Surrogate-model predictions

Crystal, Method, Remark, Result
interface between Ce(111) and Al-terminated AlB2(0001) (aluminium diboride structure), estimated r2SCAN+rVV10, "this method has passed no lab check, and failed one on pairs that react", interface separation energy 2.4 J m⁻²
film of tetragonal InBi(102) on tetragonal Ta5Si3(101), estimated r2SCAN+rVV10, -, work of separation per unit area 2.2 J m⁻²